| compound | space group | system | functional | result |
|---|---|---|---|---|
| PdZn$_2$MnTe$_4$ | I-42m | - | ML-r2SCAN | states at the Fermi level 0.416 per eV per atom |
| AgMgGaF$_6$ | P-31c | - | ML-r2SCAN | strongest infrared line 441 cm-1 |
| Fe$_9$I$_4$O$_8$ | Pn-3 | - | ML-r2SCAN | net moment 0.001 μB/atom |
| Ta$_2$Hg$_3$Bi$_3$S$_2$ | P-6m2 | - | ML-r2SCAN | mean interband ε2 from 800 to 2500 nm 26.6 |
| K$_6$OSe$_2$ | R-3 | - | ML-r2SCAN | hole density of states mass 22.8 m_e |
| Na$_3$VSe$_4$ | I-43m | - | ML-r2SCAN+rVV10 | distance to the next valence band 0.001 eV |
| ZnGaSbTe | R3m | - | ML-r2SCAN+rVV10 shifted to the HSE06 gap | birefringence at long wavelengths 0.076 |
| CaLaPtZn | Amm2 | - | ML-r2SCAN | reflectance (633 nm) 59.6 % |
| In$_3$SnBr$_5$ | P2$_1$2$_1$2$_1$ | - | ML-r2SCAN with spin–orbit coupling | conduction spin splitting 42.2 meV |
| SbScS3 | Pnma | - | ML-r2SCAN+rVV10 | predicted gap slope with log volume 2.13 eV |
| K7CaAl8O15N | P-1 | - | ML-r2SCAN | volume 14.7 Å³/atom |
| Th5Se4 | I4/m | - | ML-r2SCAN | longitudinal sound speed 3.62 km/s |
| Ca$_2$Se$_3$O$_8$ | C2/c | absolute temperature 300 K | ML-r2SCAN | tunnelling percent of conductivity 37.2 |
| HfZnSb$_2$ | P-3m1 | - | ML-r2SCAN | interband ε2 (1.25 eV) 23.6 |
| LuCd$_2$OF$_5$ | P4$_2$/nmc | - | ML-r2SCAN | density 6.79 g/cm³ |
| KBi(SeO$_4$)$_2$ | C2/m | - | ML-r2SCAN+U | Debye temperature of the mean phonon frequency 676 K |